# A fitted model's guesses for known or invented materials

Q: What does ML-r2SCAN + SOC give for lithium strontium orthophosphate in Pna21, orthorhombic?
A: The conduction spin splitting is 0.0 meV.

Q: What does ML-r2SCAN + SOC give for ZnNS3 in R-3c?
A: The conduction spin splitting is 0.0 meV.

Task: estimate the ML-r2SCAN + SOC result for Ca2MgH3Br3 in P1.
Answer: conduction spin splitting 0.0 meV

Q: What does ML-r2SCAN + SOC give for Ge9H13NO4 in Cc, monoclinic?
A: The conduction spin splitting is 1.7 meV.

Task: estimate the ML-r2SCAN + SOC result for Zr10H15N9Zn in P-1, triclinic.
Answer: conduction spin splitting 0.0 meV

Q: What does ML-r2SCAN + SOC give for CsGe3AsP2 in Pmc21?
A: The conduction spin splitting is 0.2 meV.

Task: estimate the ML-r2SCAN + SOC result for gold gallium telluride (AuGaTe2) in I-42d, tetragonal.
Answer: conduction spin splitting 3.5 meV

Task: estimate the ML-r2SCAN + SOC result for cesium thallium rhodium fluoride (Cs2TlRh3F12) in R-3m, rhombohedral.
Answer: conduction spin splitting 0.0 meV

Q: What does ML-r2SCAN + SOC give for Cs2CdThSe4 in P6322?
A: The conduction spin splitting is 0.0 meV.

Q: What does ML-r2SCAN + SOC give for SrSn2H15C3N6F9 in P-1, triclinic?
A: The conduction spin splitting is 0.0 meV.

Task: estimate the ML-r2SCAN + SOC result for CaSn(MoO4)3 in R3c, rhombohedral.
Answer: conduction spin splitting 0.1 meV

Q: What does ML-r2SCAN + SOC give for TlCuSiTe3 in R3m, rhombohedral?
A: The conduction spin splitting is 36.2 meV.